Estimated by a model fitted to DFT

| Formula | Symmetry | Case | Theory | Result |
|---|---|---|---|---|
| polar orthorhombic HfO2 | - | N on O's site next to interstitial Hf | ML-predicted HSE06 | pair binding energy at total charge -3 0.1 eV |
| 4H-SiC | - | S occupying one Si site paired with Mg on the Si sublattice at nearest-neighbour distance | ML-HSE06 | binding energy of the neutral pair 4.58 eV |
| wurtzite GaN | - | Cl_N-Be_i pair | estimated HSE06 | binding energy (positive if they attract) (Cl_N(+2) + Be_i(+2) → Cl_N–Be_i(+4)) -1.74 eV |
| theta-Al2O3 | C2/m | complex of a tungsten atom occupying an aluminum site and a chromium atom at an interstitial site | ML-estimated HSE06 | energy gain upon W_Al(0) + Cr_i(+1) → W_Al–Cr_i(+1) 0.98 eV |
| monoclinic ZrO2 | - | nearest-neighbour pair of the C-on-O substitution and In occupying one Zr site | surrogate HSE06 | pair binding energy at total charge +3 1.57 eV |